Machine-learning estimates, not calculations

## Pm-3m Ba3SnO(110) on F-43m AlP(110)
ML-r2SCAN+rVV10 results
remark: this method failed a lab check: work of separation
work of separation: 0.92 J m⁻²

## cubic ThSe(100)/tetragonal SnO<sub>2</sub>(100) stack
ML-r2SCAN+rVV10 results
remark: this method failed a lab check: work of separation
work of separation: 3.06 J m⁻²